Estimated by a model fitted to DFT

* bcc W(110)/rhombohedral Bi2Te2Se(0001) stack: ML-estimated r²SCAN+rVV10 (remark: this method failed a lab check: work of separation) work of separation 1.6 J/m²
* α-Pt2Si(112)/hexagonal LaCu2(10-11) stack: ML-estimated r²SCAN+rVV10 work of separation 3 J/m²
* fcc Pd(111)/cubic CdTe(111)A stack: ML-estimated r²SCAN+rVV10 (remark: this method failed a lab check: work of separation) work of separation 1.5 J/m²
* hexagonal Zn(0001)/hexagonal TiB2(10-12) stack: ML-estimated r²SCAN+rVV10 work of separation 2.6 J/m²
* rhombohedral LiPb(01-12)/trigonal La2O2Se(0001) stack: ML-estimated r²SCAN+rVV10 (remark: this method failed a lab check: work of separation) work of separation 0.8 J/m²
* rhombohedral Bi(0001)/orthorhombic W2C(010) stack: ML-estimated r²SCAN+rVV10 work of separation 1.9 J/m²
* trigonal SrGeTeO6(0001)/SiO2(101) [I-42d] stack: ML-estimated r²SCAN+rVV10 work of separation 0.9 J/m²
* tetragonal Bi2O2Te(112)/benitoite-type BaTiSi3O9(0001) stack: ML-estimated r²SCAN+rVV10 work of separation 1 J/m²
* P-6m2 WC(10-10) on Pm-3m SrHg(110): ML-estimated r²SCAN+rVV10 work of separation 2.2 J/m²
* tetragonal BaNb7O9(001)/cubic InSb(100) stack: ML-estimated r²SCAN+rVV10 (remark: this method failed a lab check: work of separation) work of separation 0.8 J/m²
* orthorhombic Ni2Ge(001)/tetragonal TiAl(101) stack: ML-estimated r²SCAN+rVV10 work of separation 4.3 J/m²
* R-3m NaYS2(10-14) on Pnma SrSnO3(010): ML-estimated r²SCAN+rVV10 work of separation 2.1 J/m²
* P6222 NbSi2(10-10) on Cmcm Nb2B3(010): ML-estimated r²SCAN+rVV10 work of separation 4 J/m²
* rhombohedral LiPb(11-20)/TiSi2(010) [Cmcm] stack: ML-estimated r²SCAN+rVV10 work of separation 1.7 J/m²
* hexagonal LaGa2(10-12)/TiSi2(001) [Fddd] stack: ML-estimated r²SCAN+rVV10 work of separation 2.1 J/m²
* tetragonal Hf3Ge(100)/B2 ErMg(100) stack: ML-estimated r²SCAN+rVV10 work of separation 2.9 J/m²
* Pnnm CuSe2(101) on P4/mmm TiAlN2(001) [rock salt (100)]: ML-estimated r²SCAN+rVV10 work of separation 2 J/m²
* trigonal CaCd2P2(0001)/orthorhombic SrV2O6(100) stack: ML-estimated r²SCAN+rVV10 work of separation 0.4 J/m²
* Al(001) on Ta-ended Ta2AlC(0001) (211 MAX structure): ML-estimated r²SCAN+rVV10 (remark: this method has passed no lab check, and failed one on pairs that react) work of separation 4.3 J/m²
* cubic Mo3Si(100)/TiSi2(010) [Cmcm] stack: ML-estimated r²SCAN+rVV10 work of separation 4.7 J/m²
* cubic MgPd(111)/rhombohedral Sb2Te3(0001) stack: ML-estimated r²SCAN+rVV10 (remark: this method failed a lab check: work of separation) work of separation 1.6 J/m²
* orthorhombic Cu3Sn(001)/TaN(10-11) [P-6m2] stack: ML-estimated r²SCAN+rVV10 work of separation 3.1 J/m²
* cubic SrF2(111)/α-Cr2O3(0001) stack: ML-estimated r²SCAN+rVV10 work of separation 0.9 J/m²
* tetragonal CuAu(101)/WC-type MoP(10-10) stack: ML-estimated r²SCAN+rVV10 work of separation 2.4 J/m²